About these data: all values are estimated by a machine-learned model of the named method and are neither calculated nor measured. Some random noise has been added.

Applied to substitutional P at the plane of contact between Ru and Ge (110) (remark: an idealized interface), ML-r²SCAN gives the segregation energy (energy change on moving the dopant from inside the semiconductor to its most stable interface site) as about -1.6 eV.
In ML-HSE, the binding energy E_b for neutral defects (energy cost of separating the pair) associated with a substitutional platinum atom adjacent to a substitutional chlorine atom in diamond-cubic germanium (Fd-3m) is 1.4 eV.
Within ML-r2SCAN+rVV10, the work of separation for the In (101)/SrMoO3 (110) boundary decorated with 6.3 S atoms per square nanometre (remark: this method has passed no lab check, and failed one on pairs that react) comes to 1.4 J/m2.
The predicted film-substrate work of separation (including relaxation, with the impurity remaining on the surface where it is more stable) for Co (0001) on Y2SiO5 (-111) with 10.6 H atoms per square nanometre trapped beneath the film (remark: not checked against measurements), using ML-r²SCAN, is 0.6 J/m2.
The association energy for neutral pair from neutral constituents (positive if bound) obtained with ML-HSE for the Au interstitial neighboring substitutional W on the Ga site in gallium antimonide is 0.91 eV.
The relaxed separation energy per unit area obtained with ML-r²SCAN for BaO-terminated BaSnO3 (001) covered first with F at a dose of 2.0e14 cm^-2 and then with Pd (111) (remark: not checked against measurements) is about 0.3 J/m2.
According to ML-HSE, the binding energy for neutral defects (positive = bound) for W on Si's site next to interstitial Ti in diamond cubic Si (Fd-3m) equals 2.18 eV.
Method: ML-HSE; property: binding energy for neutral defects (positive if bound); structure: hydrogen in an interstitial position next to sodium in an interstitial position in alpha-gallium(III) nitride; value: 1.5 eV.
Turning to interstitial vanadium sitting between the Er5Si3 film and the SiGe (001) surface (remark: an idealized interface), the ML-r²SCAN energy of segregation (dopant at the optimal interface site minus dopant in the semiconductor) amounts to -1.53 eV.
Q: What is the ML-HSE binding energy (positive if they attract) (between neutral defects) for a copper interstitial defect adjacent to a substitutional arsenic dopant in diamond cubic silicon? A: -0.2 eV.
Q: What is the ML-HSE binding energy E$_b$ for neutral defects (isolated defects minus complex) for gold in an interstitial position adjacent to boron in an interstitial position in zinc-blende GeSi (an ordered alloy)? A: 1.2 eV.
The ML-r²SCAN value of the dopant segregation energy (positive if the dopant prefers the semiconductor interior to every interface site) for Fe at an interstitial site at the Nb3Pt/Si (001) interface (remark: an idealized interface) is -2.4 eV.
Within the ML-r²SCAN approximation, the work of separation (relaxed, with the impurity staying on whichever surface gives the lower energy) for the Pd (001)/SnO2 (101) junction incorporating 3.1 H atoms per square nanometre (remark: not checked against measurements) takes the value 1.2 J/m2.
Property: separation energy per unit area (after relaxation, impurity kept on the side that minimizes the energy); system: the Pt (001)/baddeleyite-type HfO2 (-111) stack with 9.2e14 atoms/cm² of N between the layers (remark: not checked against measurements); ML-r²SCAN value: 0.16 J/m2.
System: TiN (001)/Mo-terminated Mo3Si (110) with 1.3e15 atoms/cm² of Al between film and substrate (remark: this method has passed no lab check, and failed one on pairs that react); functional: ML-r2SCAN+rVV10; relaxed work of separation (cost per unit area of detaching the film, with the impurity on the more favourable face): about 1.4 J/m2.
Property: segregation energy; system: the NiB/Ge (110) interface with one Ga atom in place of a host Ge atom (remark: an idealized interface); ML-r²SCAN value: -0.6 eV.
The ML-HSE functional places the binding energy (positive if they attract) (between neutral defects) for Al_Si-Pd_i in zinc-blende SiGe (alloy in an ordered configuration) at 1.6 eV.
The value we adopt for the ML-r²SCAN interfacial dopant segregation energy of PtTe2 on Si (110) with Mg at a site normally held by Si at the interface (remark: an idealized interface) is -2.9 eV.
